Pb(001)/NaTaO₃(010) interface | ML-r²SCAN+rVV10 (remark: this method failed a lab check) | work of separation 0.33 J/m2
Au(111)/BaF₂(111) interface | ML-r²SCAN+rVV10 (remark: this method failed a lab check) | work of separation 0.44 J/m2
Co(0001)/B-terminated TaB₂(0001) interface | ML-r²SCAN+rVV10 (remark: this method failed a lab check) | work of separation 4.07 J/m2
W(110) on TiSi(001) (FeB structure) | ML-r²SCAN+rVV10 (remark: this method failed a lab check) | work of separation 4.32 J/m2
Cd(0001)/O-terminated PdCoO₂(0001) interface | ML-r²SCAN+rVV10 (remark: this method failed a lab check) | work of separation 2.20 J/m2
Ni(001)/HfC(001) interface | ML-r²SCAN+rVV10 (remark: this method failed a lab check) | work of separation 3.36 J/m2
Cu(001)/ZnTiO₃(0001) interface | ML-r²SCAN+rVV10 (remark: this method failed a lab check) | work of separation 1.19 J/m2
CoAl(110)/MoO₂(010) interface | ML-r²SCAN+rVV10 (remark: this method failed a lab check) | work of separation 2.00 J/m2
Al(111)/diamond-structured C(001) interface | ML-r²SCAN+rVV10 (remark: this method failed a lab check) | work of separation 3.07 J/m2
Ir(111)/WC-terminated W₂C(110) interface | ML-r²SCAN+rVV10 (remark: this method failed a lab check) | work of separation 4.91 J/m2
Os(0001) on OsB2(210) (ruthenium diboride structure) | ML-r²SCAN+rVV10 (remark: this method failed a lab check) | work of separation 4.10 J/m2
Cr(110)/RuO₂(101) interface | ML-r²SCAN+rVV10 (remark: this method failed a lab check) | work of separation 4.24 J/m2